Pbam Ru5Si3(110) on Pnma YScO3(100) by ML-r2SCAN+rVV10 with HSE06 band edges (remark: this method failed a lab check) → n-type Schottky barrier 2.7 eV